Estimates, from a fitted model

# ML-estimated average atomic volume [Å³]; ML-estimated fusion temperature [K]
KPdTeO4F (#15) = 15.39, 1100
Fe2NiTe2Se10 = 22.5, 880
PrAs2Br2 = 28.1, 1100
Co3Na2Ge4O12 = 12.04, 1500
CuCeP2 = 18.40, 1600
NiSc4Se5S2 = 21.6, 1600
Na2CaSe2O8 (#15) = 13.79, 1000
tin tetrachloride = 31.7, 290
V5Te4 = 20.0, 1600
B2MnCoO6 = 8.85, 1400
Pd5Mn2SeF12 = 14.01, 1000
WAs2Se3O12 = 13.99, 870
K4SiAu2F14 = 15.76, 660
ScAsH4O6 = 10.62, 880
ReO3Cl5 = 23.1, 310
AgCrVBa4O10 = 16.43, 1500